Machine-learning estimates, not calculations

ML-predicted r2SCAN run on ZrO2 (space group P21/c), substitutional Cl on the O sublattice diffusing with a O vacancy, q = -1, monoclinic finished: hopping barrier for long-range diffusion = 2.87 eV
ML-estimated HSE06 run on monoclinic HfO2, Na on Hf's site next to Re on Hf's site finished: energy gain upon Na_Hf(-3) + Re_Hf(0) → Na_Hf–Re_Hf(-3) = 0.21 eV
ML-predicted HSE06 run on cubic CdTe, complex of Si on the Te site and Zn at a Cd site finished: neutral-state association energy = 0.23 eV
estimated HSE06 run on 4H-SiC (space group P63mc), one S atom in place of a host Si atom immediately neighbouring an extra Cr atom between lattice sites (remark: shallow levels aren't counted) finished: +3/+2 level relative to the VBM = 0.55 eV
ML-estimated HSE06 run on α-Al2O3 (space group R-3c), complex of Cl on the O sublattice and one Be atom in place of a host Al atom at nearest-neighbour separation (remark: shallow levels aren't counted) finished: position of the +1/0 level above the VBM = 0.83 eV
ML-estimated r2SCAN run on zinc-blende GaP, vacancy-mediated Li_Ga (V_Ga partner) with charge -5 finished: activation energy for migration = 1.78 eV
estimated HSE06 run on HfZrO4 (space group Pc), substitutional Re on the Hf site in the first coordination shell of S at a site normally held by O, an ordered alloy finished: binding energy for Re_Hf(+1) + S_O(0) → Re_Hf–S_O(+1) = 0.63 eV
ML-predicted HSE06 run on silicon, As_Si substitutional defect and interstitial Cu side by side finished: binding energy in the neutral charge state = 0.43 eV
ML-HSE06 run on SiGe (space group F-43m), Ta migration by the interstitial mechanism, ordered zinc-blende, charge +2 finished: migration energy = 2.17 eV
estimated HSE06 run on β-Ga2O3, interstitial Mn atoms in charge state +4 finished: migration energy = 1.35 eV
estimated HSE06 run on wurtzite AlN, interstitial K atom as a nearest neighbour of a single Ag atom replacing Al finished: binding energy (positive if they attract) (Ag_Al(-2) + K_i(+1) → Ag_Al–K_i(-1)) = 1.58 eV
ML-estimated HSE06 run on B3 AlAs, H_i interstitial beside an extra, interstitial F atom finished: reaction energy gain for F_i(-1) + H_i(-1) → F_i–H_i(-2) = -0.31 eV
ML-estimated HSE06 run on fluorite CeO2, Al on Ce's site next to a vacancy of O finished: binding energy associated with Al_Ce(0) + v_O(+2) → Al_Ce–v_O(+2) = 0.82 eV
ML-HSE06 run on ZnS (space group F-43m), Ga interstitial, q = +3, zinc-blende finished: migration energy = 1.45 eV
ML-predicted HSE06 run on α-quartz SiO2, complex of Sn at a site normally held by Si and one Y atom in place of a host Si atom at nearest-neighbour separation finished: binding energy (attraction positive) for Sn_Si(0) + Y_Si(+1) → Sn_Si–Y_Si(+1) = 0.48 eV
estimated HSE06 run on rhombohedral LaAlO3, Cl substituting for O and substitutional Be on the Al site side by side (remark: shallow levels aren't counted) finished: CBM-referenced depth of ε(+1/0) = 4.73 eV